Learned estimates of DFT results.

ML-r²SCAN+U run on BaCo2(PO4)2 (P-3) finished: valence-band hole effective mass = 21 m_0
ML-HSE06 with spin–orbit coupling run on In0.4375Al0.5625As0.5625Sb0.4375/AlAs0.0625Sb0.9375 on In0.25Al0.75As(001) (remark: this method failed a lab check) finished: conduction-band edge of AlAs0.0625Sb0.9375 above that of In0.4375Al0.5625As0.5625Sb0.4375 = -0.1 eV